Neural-network predictions for materials that may not exist.

ML-r2SCAN meta-GGA run on O2CrRh5C2 (space group P4/mbm) finished: mean sound speed = 3.40 km/s
ML-r2SCAN+U run on Ba2Nb3WO12 (space group R-3m, #166) finished: mean sound speed = 3.87 km/s
ML-r2SCAN meta-GGA run on Mg13GeO12 (space group P63/mmc) finished: mean sound speed = 5.87 km/s
ML-r2SCAN meta-GGA run on Ti3Mo2Ge (space group P4/mmm, #123) finished: mean sound speed = 2.92 km/s
ML-r2SCAN meta-GGA run on AgRh(SO4)2 (space group P-1, #2) finished: mean sound speed = 2.84 km/s
ML-r2SCAN meta-GGA run on K15CuSi16O16N16 (space group P1) finished: mean sound speed = 4.63 km/s
ML-r2SCAN meta-GGA run on Mg3NbPd2Ru2 (space group Pmmm) finished: mean sound speed = 3.23 km/s
ML-r2SCAN meta-GGA run on Hf2MoIr (space group P4/mmm) finished: mean sound speed = 2.56 km/s
ML-r2SCAN meta-GGA run on ZrRhIrMg (space group I-4m2, #119) finished: mean sound speed = 3.04 km/s
ML-r2SCAN meta-GGA run on K3MoO4F (space group Pnma) finished: mean sound speed = 2.50 km/s
ML-r2SCAN meta-GGA run on Ga2Fe2Co2SiGe (space group P-31m, #162) finished: mean sound speed = 3.51 km/s
ML-r2SCAN meta-GGA run on Cu2ZnAlSe4 (space group I-42m, #121) finished: mean sound speed = 2.38 km/s
ML-r2SCAN meta-GGA run on Zr4PdSn (space group P4/mmm) finished: mean sound speed = 2.60 km/s
ML-r2SCAN meta-GGA run on La4CoIn12 (space group Im-3m, #229) finished: mean sound speed = 2.51 km/s
ML-r2SCAN meta-GGA run on YGa3N4 (space group Cm, #8) finished: mean sound speed = 3.57 km/s
ML-r2SCAN meta-GGA run on Y6Al6Hg3Ge7 (space group Cmcm, #63) finished: mean sound speed = 2.92 km/s